Estimates, from a fitted model

# ML-estimated atomic volume Ω [Å^3]; ML-estimated modulus of compression [GPa]; ML-estimated energy of formation [eV/atom]; ML-estimated highest phonon frequency [cm⁻¹]; ML-estimated Debye θ [K]
Sr4Li10O9 = 11.8, 82, -2.41, 545, 572
FeIrRuO6 [P312] = 10.4, 247, -1.18, 755, 489
Er2InGe2 = 22, 76, -0.75, 226, 230
Ca2Er2Si4H2CO16 = 11.6, 97, -3.02, 1835, 498
YbH5Te2O8 = 11.6, 38.6, -1.56, 2246, 316
Ba3CoAs2O9 = 14.9, 81, -2.39, 864, 336
YbInPd2 = 18.6, 108, -0.80, 171, 199
Co0.99Mg0.01F2 = 11.7, 106, -2.36, 518, 428
BiCN2Cl = 16.9, 48.0, -0.13, 1700, 229
AlGe3H7S2 = 16.4, 11.8, -0.16, 2101, 232
Ce9O17 = 13.3, 208, -3.80, 458, 454
MnNbS2 = 16.4, 96, -1.09, 369, 353
Ca10Ag5Bi10O29 [C2] = 15.9, 61, -1.84, 612, 261
Ca7BH3C3O16 = 11.6, 68, -2.58, 2630, 457
TeCr2Si2 = 16.4, 79, -0.25, 449, 384
Cs3Sn2P5S18 = 28, 15.3, -0.66, 602, 185